Crystal & Space group & Method & Modulus of elasticity in shear [GPa] \\
\hline
Ca$_3$La$_2$Co$_6$ & R$\bar{3}$m, no. 166 & ML-r2SCAN+rVV10 & 17.8 \\
Y$_3$PdZn$_2$ & P4/mmm, no. 123 & ML-r2SCAN meta-GGA & 36.4 \\
FeIr$_3$OsPt$_3$ & Pm$\bar{3}$m, no. 221 & ML-r2SCAN meta-GGA & 155 \\
Ho$_6$Zr$_5$InSe$_2$S$_9$ & P1, no. 1 & ML-r2SCAN meta-GGA & 52 \\
TaAl$_2$Cu$_2$ & I4/mmm, no. 139 & ML-r2SCAN meta-GGA & 78 \\
Ba$_9$Li$_4$Co$_8$Se$_{18}$O$_4$ & P1, no. 1 & ML-r2SCAN+U & 19.0 \\
Sc$_2$MoO$_5$ & Pnnm, no. 58 & ML-r2SCAN meta-GGA & 83 \\
Al4Zn9As2Se6S12 & P-1 & ML-r2SCAN meta-GGA & 20.4 \\